formula, symmetry, method, remark, result
Na2Nb4O11, R-3c, ML-DFT-r2SCAN, without LO-TO splitting, top optical phonon 902 cm-1
Ca2CrNbO6, P21/c, ML-DFT-HSE06, -, electronic permittivity 4.60